Estimates from a network trained on simulations for real and hypothetical materials:

monoclinic Cs4Sn2Te7 in C2/c
functional: ML-r2SCAN+rVV10
direction-averaged phonon thermal conductivity of the isotopically pure crystal at room temperature from the Boltzmann transport equation with r2SCAN: 0.256 W/mK

I41md TaAs(001) on P-31m BaSb2O6(10-11)
functional: ML-r2SCAN+rVV10 with HSE06 band edges
remark: this method failed a lab check
ΦBn: 0.47 eV

orthorhombic Ca2TiO4(111) surface in Pbam, from the bulk band edges
functional: ML-r²SCAN
E_vac − E_VBM: 4.89 eV

Lu3Ti on an a-SiO2 substrate
functional: ML-r²SCAN
remark: a learned potential made the glass; this method failed a lab check
effective work function: 3.30 eV

tetragonal Hg4AsS3 in I4/mmm
functional: ML-r2SCAN+rVV10
predicted band gap: 0.00 eV

trigonal Ca2MgO3(11-21) surface in P-3m1
functional: ML-r²SCAN
surface energy σ: 0.95 J m-2

monoclinic Ba8In6O17 in C2/m
functional: ML-r²SCAN
heat of formation: -2.34 eV atom⁻¹

Li2PaF6 in P63/mmc
functional: ML-r²SCAN
me*: 28 mₑ

orthorhombic Ca8Pd7Pt in Cmcm
functional: ML-r²SCAN
predicted band gap: 0.00 eV

amorphous Si38Ti30Sc25La7 oxynitride with 11% N
functional: an ML model of a learned potential
density: 3.60 g/cm3

single-layer tungsten disulfide covered by a-BaTiO3
functional: ML-r2SCAN with hybrid band edges
remark: a learned potential made the glass; this method failed a lab check
Ec(insulator) - Ec(semiconductor): 3.03 eV

SrHf3Zr2N6 in P4/mmm
functional: ML-r²SCAN
electrical resistivity at 300 K: 29.7 μΩ·cm

bilayer of PdTeSe
functional: ML-r2SCAN+rVV10
remark: this method failed a lab check
work of separation W_sep: 0.597 J m-2

tetragonal BiIn2Se4 in P4/nnc, interstitial Li
functional: ML-DD-RSH-CAM
remark: further charges may be stable
transition level ε(1+/0) measured from the VBM: 2.43 eV

ScRh2Si2 in I4/mmm, (001) surface
functional: ML-RPBE
energy of oxygen adsorption with the revised Perdew–Burke–Ernzerhof (RPBE) functional: -1.52 eV

rhombohedral Pb2TiSnO6 in R3
functional: ML-r²SCAN
mh*: 1.16 mₑ